Neural-network predictions for possibly hypothetical materials (not simulated directly):

1. BiYTeO6 (C2/c): ML-r²SCAN+U speed of longitudinal sound waves 5.45 km/s
2. Co2CuTe4 (I41/amd): ML-r2SCAN speed of longitudinal sound waves 4.03 km/s
3. La2GeCu9 (P4/mmm): ML-r2SCAN speed of longitudinal sound waves 4.14 km/s
4. AlIrSc (Pnma): ML-r2SCAN speed of longitudinal sound waves 4.82 km/s
5. Ta8Co (I4/mmm): ML-r2SCAN speed of longitudinal sound waves 4.27 km/s
6. Mn3Sb (I-42m): ML-r2SCAN speed of longitudinal sound waves 3.94 km/s
7. CuPd2CaSi (I4mm): ML-r2SCAN speed of longitudinal sound waves 4.95 km/s
8. Ge5Ti2Sb (I4/mmm): ML-r2SCAN speed of longitudinal sound waves 5.22 km/s
9. PtRh3Y2Si4 (P-4m2): ML-r2SCAN speed of longitudinal sound waves 5.77 km/s
10. Mn3Nd12C3Br10 (P63mc): ML-r2SCAN speed of longitudinal sound waves 3.49 km/s
11. Nb3HfCa4N8 (R-3m): ML-r2SCAN speed of longitudinal sound waves 8.07 km/s
12. Ti2LaPbO6 (P4/mmm): ML-r²SCAN+U speed of longitudinal sound waves 6.33 km/s
13. Mo8Zr3Sc (R3m): ML-r2SCAN speed of longitudinal sound waves 5.74 km/s
14. Ni2SmBa3O9 (P63/mmc): ML-r2SCAN speed of longitudinal sound waves 5.30 km/s
15. Ba2CaO6 (C2/c): ML-r2SCAN speed of longitudinal sound waves 4.99 km/s
16. Ga2Cu4Ba3 (Pmma): ML-r2SCAN speed of longitudinal sound waves 3.11 km/s
17. ZrHfCSb (P-6m2): ML-r2SCAN speed of longitudinal sound waves 4.84 km/s
18. Os3MnBa2Si12 (R-3m): ML-r2SCAN speed of longitudinal sound waves 5.91 km/s
19. InGe2Zn3 (Cmmm): ML-r2SCAN speed of longitudinal sound waves 3.69 km/s
20. Fr2GeB4O9 (C2): ML-r2SCAN speed of longitudinal sound waves 3.76 km/s
21. La2CoMg3Ge4 (P-4m2): ML-r2SCAN speed of longitudinal sound waves 4.77 km/s
22. Hf4GeSi (I422): ML-r2SCAN speed of longitudinal sound waves 4.91 km/s
23. Rh5NbMg4 (P4/m): ML-r2SCAN speed of longitudinal sound waves 5.51 km/s
24. BiTlFeBa2 (P4/mmm): ML-r²SCAN+rVV10 speed of longitudinal sound waves 2.88 km/s